Estimates, from a fitted model

Columns: ML-estimated band-gap energy [eV]; ML-estimated enthalpy of formation [eV/atom]; ML-estimated bulk modulus K [GPa]; ML-estimated thermal conductivity λ [W m⁻¹ K⁻¹]
Zn(Sb19O29)2 3.3 -1.5 33.5 1.80
KAgO4 2.0 -0.61 26.8 2.13
TeB2H16C6Br2 3.6 -0.21 10.0 1.82
Sr4Bi6O13 2.8 -2.0 45.7 1.30
Sr2ZnSbP 1.0 -1.0 44.7 1.30
BaCu1.8Mg0.2O3 1.1 -1.7 87 2.53
Pr2Te0.9S0.1O2 2.5 -3.2 84 3.26
H2C1.2Pd2.8O3 2.5 -0.69 51 3.92